Learned estimates of DFT results for materials that may not exist.

a-Te-Al-Se (18 at.% Al and 5 at.% Se, balance Te) | ML-r2SCAN+rVV10 (remark: a learned potential made the glass) | mass density 5.20 g/cm^3
tetragonal K2MnO7Sb2 (P-42_1m), neutral missing O atom (V(O)), O-rich | ML-r2SCAN+U | E_form 2.27 eV
SrSiTeO6 (P312) | ML-DFT (r2SCAN) | shear modulus of elasticity 63 GPa
a-S-Si-As (18 at.% Si and 15 at.% As, balance S) | ML-r2SCAN+D3 (remark: a learned potential made the glass) | estimated gap without tail states 2.60 eV
monoclinic NaO8Ta3 (C2/c), substitutional Mg impurity at the Na site (Mg(Na)) | ML-r2SCAN with HSE06 band edges (remark: further charges may be stable) | (+1/0) donor level above the valence band 4.70 eV
monoclinic Mg2O7P2 (C2/m), substitutional Se impurity at the O site (Se(O)) | ML-r2SCAN with HSE06 band edges (remark: further charges may be stable) | (+1/0) donor level above the valence band 1.74 eV
Ca3In2Ga2CuAu (Cm) | ML-DFT (r2SCAN) | enthalpy of formation -0.56 eV atom⁻¹
two-layer Sb2Te2S | ML-r2SCAN+rVV10 (remark: this method failed a lab check) | W_sep 0.309 J m-2
Na3Ga2FeMo9O24 (Cmc21) | ML-hybrid DFT (HSE06) | estimated bandgap 1.70 eV
Ti0.7Y0.3O1.85/Ga2AsP interface | ML-r2SCAN with hybrid band edges (remark: a learned potential made the glass; this method failed a lab check) | electron barrier height 0.49 eV
amorphous Zr64Ge20Al16 oxide | ML-r2SCAN+rVV10 (remark: a learned potential made the glass) | tensile modulus 127 GPa
a-SiAlON (27.3 at.% Si, 12.9 at.% Al, 31.7 at.% O and 28.1 at.% N) | ML-DFT (r2SCAN) (remark: a learned potential made the glass) | low-frequency dielectric constant 7.43
AlP0.75Sb0.25/ZnS on GaP(001) | ML-HSE06 + spin-orbit coupling (remark: this method failed a lab check) | ΔEc (second layer relative to the first layer) 0.51 eV
monoclinic Ga3MoZr (C2/c), (10-1)-oriented surface | ML-r2SCAN+rVV10 | surface energy γ 1.80 J m-2
amorphous Al0.5P0.5O1.45N0.36 on 4H-SiC | ML-r2SCAN with hybrid band edges (remark: a learned potential made the glass; this method failed a lab check) | electron barrier height 2.45 eV
junction between InAs0.5Sb0.5 and In0.25Ga0.75Sb grown on ZnTe(110) | ML-HSE06 + spin-orbit coupling (remark: this method failed a lab check) | ΔEc (second layer relative to the first layer) 0.52 eV
a-SiBaBON (32.3 at.% Si, 4.3 at.% Ba, 2.3 at.% B, 38.5 at.% O and 22.6 at.% N) | ML-DFT (r2SCAN) (remark: a learned potential made the glass) | low-frequency dielectric constant 6.83
triclinic BiGa3O6 (P-1) | ML-hybrid DFT (HSE06) | ε_inf 4.07
PtSn2/InP (001) contact | ML-DFT (r2SCAN) | interface energy per unit area 0.77 J m-2
orthorhombic N4SeY2Zn3 (Imm2) | ML-DFT (r2SCAN) | r2SCAN electronic dielectric constant 7.68
tetragonal CuIn31O32 (I4mm), In diffusion via vacancies, ion charge: -1, path: the easiest | ML-HSE06 on a learned potential's paths | E_mig 1.48 eV
melt-quenched amorphous SiSrTiOx (Si:Sr:Ti = 82:13:5) | ML-DFT (r2SCAN) (remark: a learned potential made the glass) | ΔE_form -2.99 eV atom⁻¹
Zn0.4375Cd0.5625Se/AlSb on GaSb(001) | ML-HSE06 + spin-orbit coupling (remark: this method failed a lab check) | ΔEc (second layer relative to the first layer) 1.09 eV
orthorhombic C8Ge4SiSn3Zr16 (Pmmn) | ML-DFT (r2SCAN) | plasma frequency 3.02 eV
monoclinic NiPtSn2Ti2 (Pm) | ML-hybrid DFT (HSE06) | estimated bandgap 0.80 eV
body-centered tetragonal In, dilute limit of Au doping | ML-DFT (r2SCAN) | dissolution energy from the elemental solute 0.04 eV
orthorhombic Cu2LiPS7Se6 (C222_1) | ML-DFT (r2SCAN) | enthalpy of formation -0.26 eV atom⁻¹
orthorhombic Tl5Y3 (Cmcm), (021)-oriented surface | ML-DFT (r2SCAN) | workfunction 3.71 eV
amorphous titanium hafnium silicon zirconium oxide (Ti0.39Hf0.36Si0.15Zr0.1O2) | ML-r2SCAN+rVV10 (remark: a learned potential made the glass) | per-atom formation energy -3.43 eV atom⁻¹
ScCo/O-terminated diamond (111) contact | ML-r2SCAN with HSE06 band edges (remark: this method failed a lab check) | ΦBn 3.98 eV
triclinic Mg2O15VY7 (P1) | ML-DFT (r2SCAN) | electron band mass 24.7 m_e
monoclinic Ag16CCd8S32Si7 (Cm) | ML-DFT (r2SCAN) | directionally averaged lattice thermal conductivity κl at 300 K for a monoisotopic composition (Peierls–Boltzmann equation, r2SCAN) 0.41 W m⁻¹ K⁻¹